These calculated values have been blurred a little, so none is exact

- 4H-silicon carbide (P6_3mc, hexagonal), Ga–C complex (Ga_Si–C_i): approximate DFT-HSE06 association energy (Ga_Si¹⁻ + C_i²⁺ ⇌ (Ga_Si–C_i)¹⁺, positive = bound) 1.94 eV
- monoclinic hafnium oxide, Ca–N complex (Ca_Hf–N_O): approximate DFT-HSE06 (remark: the host may rearrange around Ca_Hf–N_O(+5); Ca_Hf–N_O(+5) may not be converged; the host may rearrange around Ca_Hf(0); N_O(+5) may not be converged) association energy (Ca_Hf⁰ + N_O⁵⁺ ⇌ (Ca_Hf–N_O)⁵⁺, positive = bound) 1.49 eV